Mg14ZrIn (space group Amm2, no. 38) | ML-DFT-r2SCAN | R at λ = 450 nm: 78.0 %
In2BP3Ir4 (space group I4/m) | ML-DFT-r2SCAN | R at λ = 450 nm: 46.1 %
SrCaCu2Sn2 (space group P-3m1) | ML-DFT-r2SCAN | R at λ = 450 nm: 44.7 %
Y6GeTe5 (space group C2/m, no. 12) | ML-r2SCAN+rVV10 | R at λ = 450 nm: 27.3 %
Sc6YSn (space group P4/mmm, no. 123) | ML-DFT-r2SCAN | R at λ = 450 nm: 43.6 %
Y3Ni4Be4 (space group Immm, no. 71) | ML-DFT-r2SCAN | R at λ = 450 nm: 59.6 %
Li4Ce3Si4 (space group Immm, no. 71) | ML-DFT-r2SCAN | R at λ = 450 nm: 45.3 %
RuRh3Al2 (space group P4/mmm, no. 123) | ML-DFT-r2SCAN | R at λ = 450 nm: 58.4 %